According to ML-DFT (r2SCAN), largely disordered La on amorphous Al2O3 (remark: a learned potential made the glass; this method failed a lab check) has an effective work function of 3.36 eV.
At the ML-DFT (r2SCAN) level, Ti4C3N(100) (Pm-3m) shows an adsorption energy of CO by r2SCAN of -1.06 eV.